Machine-learning estimates, not calculations

surrogate HSE06 run on silicon, C substituting for Si as a nearest neighbour of a single O atom replacing Si (remark: shallow levels aren't counted) finished: transition level above valence band (-1/-2) = 1.09 eV
surrogate HSE06 run on germanium, Pd_Ge substitutional defect immediately neighbouring one Bi atom in place of a host Ge atom (remark: shallow levels aren't counted) finished: +1/0 thermodynamic level (from VBM) = 0.15 eV
ML-estimated HSE06 run on alpha-quartz SiO2 (P3221), one Cu atom in an interstitial position as a nearest neighbour of one Re atom in place of a host Si atom finished: binding energy in the neutral charge state = 2.64 eV
ML-predicted HSE06 run on rutile GeO2, B-on-Ge substitution and the Ga-on-Ge substitution on neighbouring sites (remark: shallow levels aren't counted) finished: energy of the 0/-1 transition above the valence band top = 0.88 eV